crystal & symmetry & system & theory & isochoric heat capacity [MJ/(m³ K)] \\
\hline
orthorhombic InAuBaS$_{3}$ & Cmcm & temp. 300 K & ML-r2SCAN+rVV10 & 1.6 \\
monoclinic VAcOSe$_{2}$ & C2/m & temp. 300 K & ML-r²SCAN & 1.9 \\